Neural-network predictions for materials that may not exist

compound & theory & interface energy [J/m²] \\
\hline
film of LaPt5 on AlN(0001) & ML-r2SCAN & 1.49 \\